- Y-Rh-Zn compound YRhZn2 (space group Cmcm): ML-r2SCAN plasma frequency 4.43 eV